Surrogate-model predictions

With ML-estimated r2SCAN+rVV10, we obtain for Re(0001) on Ti-ended Ti3SiC2(0001) (312 MAX structure) (remark: this method has passed no lab check, and failed one on pairs that react) a W_sep of 5.22 J/m^2.

Calculations on cubic DyH2(110) with an orthorhombic ZrSi(010) overlayer with ML-estimated r2SCAN+rVV10 yield a W_sep of 1.65 J/m^2.

With ML-estimated r2SCAN+rVV10, we obtain for P4/mmm MnAl(201) on P-3m1 Sm2O2S(0001) (remark: this method failed a lab check: work of separation) a W_sep of 1.52 J/m^2.

With ML-estimated r2SCAN+rVV10, we obtain for Ama2 Sr2SnS4(100) on R-3c NdAlO3(10-14) a W_sep of 0.66 J/m^2.

With ML-estimated r2SCAN+rVV10, we obtain for L12 CuAu3(100) with a tetragonal ZrAl3(101) overlayer a W_sep of 3.38 J/m^2.

With ML-estimated r2SCAN+rVV10, we obtain for cubic SrO(100) with a cubic HfB12(100) overlayer (remark: this method failed a lab check: work of separation) a W_sep of 2.2 J/m^2.

Calculations on α-B6O(0001) with a cubic SiC2N4(111) overlayer with ML-estimated r2SCAN+rVV10 yield a W_sep of 1.75 J/m^2.

Calculations on P-62m CaAgAs(10-10) on Pbcn AlTaO4(001) with ML-estimated r2SCAN+rVV10 yield a W_sep of 0.98 J/m^2.